A machine-learned model estimated all of the following values to approximate the stated functional; they are not calculations or measurements. Some random noise has been added.

Estimated HSE predicts the binding energy (positive if they attract) (between neutral defects) for interstitial C next to interstitial Mn in diamond cubic Si (Fd-3m) to be 1.9 eV.
The short answer is that the estimated HSE total binding energy for a complex of one vacancy and one S and three Se on adjoining lattice sites in diamond cubic silicon (Fd-3m) (remark: all defects neutral) is about 10.7 eV.
For diamond cubic Si (Fd-3m) containing a single gold interstitial attached to a vacancy decorated with two Zn on adjacent substitutional sites (remark: all defects neutral), the interstitial-to-cluster binding energy at the estimated HSE level of theory is about 4.5 eV.
For a vacancy with three P and one B on neighbouring lattice sites in diamond cubic Si (Fd-3m), the estimated HSE total association energy (energy released when the vacancy and all dopants come together, all species neutral) is 6.0 eV.
At the estimated HSE level, the association energy (neutral pair from neutral constituents, positive means attraction) for Cd on Ge's site next to H on Ge's site in diamond-cubic Ge (Fd-3m) is about 1.4 eV.
The estimated HSE value of the stepwise interstitial binding energy for α-Ge containing an extra hydrogen atom between lattice sites attached to the vacancy-dopant cluster AlV (remark: all defects neutral) is about 1.9 eV.
The binding energy (positive if they attract) (between neutral defects) obtained with estimated HSE for the Al_Ge–Ru_i complex in Ge is 1.2 eV.
The pair binding energy (energy released on pairing) for neutral pair from neutral constituents that estimated HSE assigns to a Cu–Hf defect pair (Cu_i–Hf_i) in diamond-cubic germanium (Fd-3m) is 1.1 eV.
